crystal; theory; remark; hole barrier from the first layer into the second [eV]
Cd0.375Mg0.625S0.9375Te0.0625/gallium arsenide interface grown on GaAs(110); ML-HSE06 + spin-orbit coupling; this method failed a lab check; -1.53
GaAsP (12.5% P)/In0.375Al0.625As0.75P0.25 interface grown on In0.625Al0.375As(001); ML-HSE06 + spin-orbit coupling; this method failed a lab check; 0.49
ZnCdSe (62.5% Zn)/In0.125Al0.6875Ga0.1875As0.875P0.125 interface grown on GaAs(001); ML-HSE06 + spin-orbit coupling; this method failed a lab check; -0.44
InAlSb (6.25% In)/aluminum antimonide interface grown on InAs(110); ML-HSE06 + spin-orbit coupling; this method failed a lab check; 0.06
In0.3125Ga0.6875As0.375Sb0.625/In0.375Al0.5Ga0.125As0.5Sb0.5 interface grown on InAs0.8125Sb0.1875(001); ML-HSE06 + spin-orbit coupling; this method failed a lab check; 0.31
GaAs0.25P0.75/Al0.75Ga0.25P on GaP(001); ML-HSE06 + spin-orbit coupling; this method failed a lab check; 0.66
InAsP (81.25% P)/aluminum arsenide interface grown on GaAs(110); ML-HSE06 + spin-orbit coupling; this method failed a lab check; 0.46
gallium phosphide/AlAsP (31.25% P) interface grown on Ge(110); ML-HSE06 + spin-orbit coupling; this method failed a lab check; 0.34